ML estimates (not calculations):

| Formula | Space group | Case | Method | Work function φ [eV] |
|---|---|---|---|---|
| HfZrSi4 | Amm2 | (100) surface | ML-DFT-r2SCAN | 4.34 |
| TiAs3Pt3Rh2 | Pnma | (100) surface | ML-DFT-r2SCAN | 4.80 |
| YTi₄N₅(001) slab | P1̄, No. 2 | - | ML-DFT-r2SCAN | 2.24 |
| Zr4RuRh3 | P4/mmm | (001) surface | ML-DFT-r2SCAN | 3.97 |
| Rh₃Ba₄(001) slab | C2/m, No. 12 | - | ML-DFT-r2SCAN | 2.21 |
| As₃Te₂Se(001) slab | I4/mmm, No. 139 | - | ML-r2SCAN+rVV10 | 4.49 |
| KLaU₂Te₄(011̄5) slab | R3̄m, No. 166 | - | ML-DFT-r2SCAN | 2.90 |
| Yb(202̄1) slab | P6₃/mmc, No. 194 | - | ML-r2SCAN+rVV10 | 3.00 |
| Mg₄Zr₂C(112̄0) slab | P3̄m1, No. 164 | - | ML-DFT-r2SCAN | 3.66 |
| Sc₄SiTe₃(101̄) slab | P2/c, No. 13 | - | ML-DFT-r2SCAN | 3.53 |
| Tc₅BeGa₂(101) slab | I4/mcm, No. 140 | - | ML-DFT-r2SCAN | 4.63 |
| Ba₃Pt₂Sn₇(010) slab | Cmmm, No. 65 | - | ML-DFT-r2SCAN | 3.35 |